# Output of a DFT surrogate for possibly hypothetical materials

At the ML-r2SCAN+rVV10 with HSE06 band edges level, R-3m NaYS2(10-14) on P63/mmc MoSe2(0001) shows a valence-band offset (NaYS₂ minus MoSe₂) of -0.48 eV.

According to ML-r2SCAN+rVV10 with HSE06 band edges, the LaP(100) [Fm-3m]/Bi₁₂SiO₂₀(110) [I23] heterojunction has a valence-band offset (LaP minus Bi₁₂SiO₂₀) of 2.29 eV.

At the ML-r2SCAN+rVV10 with HSE06 band edges level, the KBr(100) [Fm-3m]/TmN(100) [Fm-3m] heterojunction (remark: 4f levels left out) shows a valence-band offset (KBr minus TmN) of -3.37 eV.

According to ML-r2SCAN+rVV10 with HSE06 band edges, the BaMg₂P₂(0001) [P-3m1]/WO₃(001) [P4/nmm] heterojunction has a valence-band offset (BaMg₂P₂ minus WO₃) of 2.01 eV.

At the ML-r2SCAN+rVV10 with HSE06 band edges level, P-3m1 MgBr2(0001) on I41/amd LuPO4(100) shows a valence-band offset (MgBr₂ minus LuPO₄) of 0.94 eV.

According to ML-r2SCAN+rVV10 with HSE06 band edges, F-43m CdSe(100) on P-4m2 AlInP2(001) [zincblende (100)] has a valence-band offset (CdSe minus AlInP₂) of -0.26 eV.

According to ML-r2SCAN+rVV10 with HSE06 band edges, the SrGeO₃(11-1) [C2/c]/BAs(111)B [F-43m] heterojunction has a valence-band offset (SrGeO₃ minus BAs) of -4.07 eV.

At the ML-r2SCAN+rVV10 with HSE06 band edges level, the BaSiN₂(010) [Cmce]/Ge(110) [Fd-3m] heterojunction shows a valence-band offset (BaSiN₂ minus Ge) of -0.58 eV.

According to ML-r2SCAN+rVV10 with HSE06 band edges, the CaZn₂P₂(0001) [P-3m1]/BeO(11-20) [P6₃mc] heterojunction, fit 2 has a valence-band offset (CaZn₂P₂ minus BeO) of 4.39 eV.

According to ML-r2SCAN+rVV10 with HSE06 band edges, the PbSe(100) [Fm-3m]/CuAlS₂(110) [I-42d] heterojunction, fit 2 has a valence-band offset (PbSe minus CuAlS₂) of 0.67 eV.

At the ML-r2SCAN+rVV10 with HSE06 band edges level, the KF(100) [Fm-3m]/BaSnO₃(110) [Pm-3m] heterojunction shows a valence-band offset (KF minus BaSnO₃) of -1.84 eV.

According to ML-r2SCAN+rVV10 with HSE06 band edges, the SnO₂(100) [P4₂/mnm]/CaWO₄(001) [I4₁/a] heterojunction has a valence-band offset (SnO₂ minus CaWO₄) of 0.09 eV.

According to ML-r2SCAN+rVV10 with HSE06 band edges, Fm-3m BaF2(110) on P-1 Te3SeO8(001), fit 2 has a valence-band offset (BaF₂ minus Te₃SeO₈) of -1.90 eV.

According to ML-r2SCAN+rVV10 with HSE06 band edges, Ibam SiS2(010) on F-43m BeTe(110) has a valence-band offset (SiS₂ minus BeTe) of -1.53 eV.

At the ML-r2SCAN+rVV10 with HSE06 band edges level, the Bi₁₂SiO₂₀(100) [I23]/Ga₂AsP(001) [P-4m2] [zincblende (100)] heterojunction shows a valence-band offset (Bi₁₂SiO₂₀ minus Ga₂AsP) of -2.16 eV.

At the ML-r2SCAN+rVV10 with HSE06 band edges level, the AlGaAs₂(100) [P-4m2] [zincblende (110)]/Zn₃Mo₂O₉(001) [P2₁/m] heterojunction shows a valence-band offset (AlGaAs₂ minus Zn₃Mo₂O₉) of 2.70 eV.

At the ML-r2SCAN+rVV10 with HSE06 band edges level, the MgF₂(110) [P4₂/mnm]/ScF₃(110) [Pm-3m] heterojunction, fit 3 shows a valence-band offset (MgF₂ minus ScF₃) of 0.41 eV.

At the ML-r2SCAN+rVV10 with HSE06 band edges level, the LaGaO₃(001) [Pnma]/KI(100) [Fm-3m] heterojunction shows a valence-band offset (LaGaO₃ minus KI) of -0.92 eV.

At the ML-r2SCAN+rVV10 with HSE06 band edges level, the AlP(110) [F-43m]/HoAuSn(110) [F-43m] heterojunction, fit 2 (remark: 4f levels left out) shows a valence-band offset (AlP minus HoAuSn) of -1.62 eV.

At the ML-r2SCAN+rVV10 with HSE06 band edges level, the LiI(100) [Fm-3m]/SnTe(100) [Fm-3m] heterojunction shows a valence-band offset (LiI minus SnTe) of -2.23 eV.

At the ML-r2SCAN+rVV10 with HSE06 band edges level, the CaF₂(110) [Fm-3m]/AgCu₂PS₄(010) [Pmn2₁] heterojunction shows a valence-band offset (CaF₂ minus AgCu₂PS₄) of -3.76 eV.

At the ML-r2SCAN+rVV10 with HSE06 band edges level, the YN(100) [Fm-3m]/Si₃N₄(10-10) [P6₃/m] heterojunction shows a valence-band offset (YN minus Si₃N₄) of 0.91 eV.

According to ML-r2SCAN+rVV10 with HSE06 band edges, the SrZn₂As₂(10-11) [P-3m1]/MoSe₂(0001) [P6₃/mmc] heterojunction, fit 2 has a valence-band offset (SrZn₂As₂ minus MoSe₂) of 1.21 eV.

According to ML-r2SCAN+rVV10 with HSE06 band edges, the SrCaSn(001) [Pnma]/KYS₂(10-11) [R-3m] heterojunction has a valence-band offset (SrCaSn minus KYS₂) of 3.06 eV.

At the ML-r2SCAN+rVV10 with HSE06 band edges level, Pnma SrZnO2(001) on P42/mnm MgF2(110) shows a valence-band offset (SrZnO₂ minus MgF₂) of 3.65 eV.

At the ML-r2SCAN+rVV10 with HSE06 band edges level, the Ba₂HfS₄(001) [I4/mmm]/BiVO₄(110) [C2/c] heterojunction shows a valence-band offset (Ba₂HfS₄ minus BiVO₄) of 1.18 eV.

According to ML-r2SCAN+rVV10 with HSE06 band edges, the CdAs₂O₆(10-11) [P-31m]/CdTe(110) [F-43m] heterojunction has a valence-band offset (CdAs₂O₆ minus CdTe) of -3.10 eV.

At the ML-r2SCAN+rVV10 with HSE06 band edges level, the ZnTe(110) [F-43m]/RuP₂(010) [Pnnm] heterojunction shows a valence-band offset (ZnTe minus RuP₂) of 0.30 eV.

According to ML-r2SCAN+rVV10 with HSE06 band edges, the ScTaO₄(010) [P2/c]/Mg₂GeO₄(111) [Fd-3m] heterojunction has a valence-band offset (ScTaO₄ minus Mg₂GeO₄) of -0.12 eV.

According to ML-r2SCAN+rVV10 with HSE06 band edges, the CaSe(100) [Fm-3m]/InSe(0001) [R3m] heterojunction has a valence-band offset (CaSe minus InSe) of 0.55 eV.

At the ML-r2SCAN+rVV10 with HSE06 band edges level, the PrNbO₄(010) [C2/c]/AlInN₂(100) [Pmc2₁] [wurtzite (11-20)] heterojunction (remark: 4f levels left out) shows a valence-band offset (PrNbO₄ minus AlInN₂) of -1.81 eV.

At the ML-r2SCAN+rVV10 with HSE06 band edges level, the MgI₂(01-11) [P-3m1]/CuGaSe₂(110) [I-42d] heterojunction shows a valence-band offset (MgI₂ minus CuGaSe₂) of -1.15 eV.